Estimates for ideal, clean interfaces

Calculations on α-Ti₃SiC₂(0001) on top of hexagonal GaN(0001)A with ML-estimated r²SCAN+rVV10 (remark: this method failed a lab check: work of separation) yield a work per unit area to separate the interface into two free surfaces of 4.61 J m⁻².

With ML-estimated r²SCAN+rVV10, we obtain for tetragonal Sr₂Nb₅O₉(001) on top of tetragonal CdSnAs₂(100) (remark: this method failed a lab check: work of separation) a work per unit area to separate the interface into two free surfaces of 0.96 J m⁻².

With ML-estimated r²SCAN+rVV10, we obtain for Pm-3m Cu3Au(100) on I-42m Cu2WS4(001) (remark: this method failed a lab check: work of separation) a work per unit area to separate the interface into two free surfaces of 1.17 J m⁻².

Calculations on trigonal CaMg₂Sb₂(101̄1) on top of tetragonal MgF₂(101) with ML-estimated r²SCAN+rVV10 yield a work per unit area to separate the interface into two free surfaces of 0.65 J m⁻².

With ML-estimated r²SCAN+rVV10, we obtain for Rh(111) deposited on β-silicon nitride-structured Si₃N₄(101̄0) (remark: this method failed its lab check) a reversible work per unit area to separate the interface into two free surfaces of 2.75 J m⁻².

With ML-estimated r²SCAN+rVV10, we obtain for orthorhombic YGe₃(010) on top of hexagonal TaSi₂(101̄0) a work per unit area to separate the interface into two free surfaces of 2.85 J m⁻².

With ML-estimated r²SCAN+rVV10, we obtain for bct In(001) on top of marcasite-type NiSb₂(101) a work per unit area to separate the interface into two free surfaces of 1.24 J m⁻².

Calculations on B2 NdZn(111) on top of cubic TbHg(111) with ML-estimated r²SCAN+rVV10 yield a work per unit area to separate the interface into two free surfaces of 2.96 J m⁻².